Estimated by a model fitted to DFT

Cu(001) on MoB(110) (α-MoB structure) by estimated r2SCAN+rVV10 (remark: this method has passed no lab check, and failed one on pairs that react) => interfacial work of separation 3.33 J m⁻²
Ni(110) (Fm-3m)/Pr2O2Te(101) (I4/mmm) interface by estimated r2SCAN+rVV10 (remark: this method failed a lab check: work of separation) => interfacial work of separation 1.58 J m⁻²
ZrB12(100) (Fm-3m)/AlP(100) (F-43m) interface by estimated r2SCAN+rVV10 (remark: this method failed a lab check: work of separation) => interfacial work of separation 2.15 J m⁻²
P63mc PbI2(0001) [4H polytype] on C2/c PrNbO4(22-1) by estimated r2SCAN+rVV10 => interfacial work of separation 0.34 J m⁻²